Estimated by a model fitted to DFT

crystal & theory & remark & work of separation W$_{sep}$ [J/m^2] \\
\hline
P4/mmm MnGa(001) on I41/amd TiO2(101) & estimated r²SCAN+rVV10 & this method failed a lab check: work of separation & 1.87 \\
I41/amd WB(001) on I41/a SrAu2O4(112) & estimated r²SCAN+rVV10 & this method failed a lab check: work of separation & 3 \\
hexagonal YSi$_{2}$(10-11)/LaCu$_{2}$(0001) interface & estimated r²SCAN+rVV10 & - & 2.41 \\
Mo$_{3}$Si(100)/ThO$_{2}$(111) interface & estimated r²SCAN+rVV10 & this method failed a lab check: work of separation & 1.23 \\
Pm-3m TaIr3(110) on P63/mmc LaSeF(10-10) & estimated r²SCAN+rVV10 & this method failed a lab check: work of separation & 1.14 \\
C2/m TaSb2(001) on Pmmn Cu3Al(100) & estimated r²SCAN+rVV10 & - & 2.79 \\
Cmcm YSi(111) on Pnma Ca3AsN(100) & estimated r²SCAN+rVV10 & this method failed a lab check: work of separation & 0.91 \\
Pm-3m YPd3(111) on R-3m Bi(0001) & estimated r²SCAN+rVV10 & - & 1.53 \\
Im-3m W(100) on Fd-3m NdMg2(100) & estimated r²SCAN+rVV10 & - & 3.51 \\
LaTe(100)/Ag$_{2}$SiS$_{3}$(001) interface & estimated r²SCAN+rVV10 & this method failed a lab check: work of separation & 0.96 \\
Ti$_{2}$AlN(0001)/Mo$_{3}$Ge(110) interface & estimated r²SCAN+rVV10 & - & 4.71 \\
FeRh(110)/tetragonal BaTiO$_{3}$(210) interface & estimated r²SCAN+rVV10 & this method failed a lab check: work of separation & 1.78 \\
VRh$_{3}$(111)/TaSi$_{2}$(0001) interface & estimated r²SCAN+rVV10 & - & 5.39 \\
PtO$_{2}$(010)/GaAs(110) interface & estimated r²SCAN+rVV10 & - & 2.14 \\
Fm-3m ZrN(100) on Im-3m W(111) & estimated r²SCAN+rVV10 & - & 3.07 \\
TaO$_{2}$(101)/NbGa$_{3}$(101) interface & estimated r²SCAN+rVV10 & - & 2.33 \\
Be(0001) on a Ti-terminated Ti$_{2}$SC(0001) substrate & estimated r²SCAN+rVV10 & this method has passed no lab check, and failed one on pairs that react & 4.11 \\
Li$_{3}$Sb(111)/SrMg$_{2}$Sb$_{2}$(0001) interface & estimated r²SCAN+rVV10 & - & 1.19 \\
Cr(110) on a RuO$_{2}$(101) substrate & estimated r²SCAN+rVV10 & this method has passed no lab check, and failed one on pairs that react & 4.46 \\
ZrSi$_{2}$(021)/Co$_{2}$MnSi(110) interface & estimated r²SCAN+rVV10 & - & 3.25 \\
P63/mmc Ta2GaC(0001) on Pm-3m LaMg(110) & estimated r²SCAN+rVV10 & - & 3.06 \\
Ir(111)/Ti$_{3}$SiC$_{2}$(0001) interface & estimated r²SCAN+rVV10 & - & 6.29 \\
LuN(100)/tetragonal BaTiO$_{3}$(110) interface & estimated r²SCAN+rVV10 & - & 1.22 \\
Fd-3m NdPt2(110) on Fd-3m ZrW2(110) & estimated r²SCAN+rVV10 & - & 4.87 \\
LaSb(100)/InSb(100) interface & estimated r²SCAN+rVV10 & this method failed a lab check: work of separation & 0.96 \\
Nb$_{2}$B$_{3}$(010)/bixbyite-type Pr$_{2}$O$_{3}$(110) interface & estimated r²SCAN+rVV10 & this method failed a lab check: work of separation & 1.92 \\
BaNb$_{4}$O$_{6}$(001)/Pt(100) interface & estimated r²SCAN+rVV10 & - & 2.34 \\
Pb(110)/trigonal SiO$_{2}$(10-10) interface & estimated r²SCAN+rVV10 & this method failed a lab check: work of separation & 1.63 \\
CaS(100)/CuInS$_{2}$(110) interface & estimated r²SCAN+rVV10 & - & 0.44 \\
Pt(111)/Rb$_{2}$PbCl$_{6}$(110) interface & estimated r²SCAN+rVV10 & this method failed a lab check: work of separation & 0.87 \\
TiSi(210)/TmIn$_{3}$(110) interface & estimated r²SCAN+rVV10 & - & 1.88 \\
P63/mmc MnAs(10-10) on Pnma PtGe(001) & estimated r²SCAN+rVV10 & - & 2.11 \\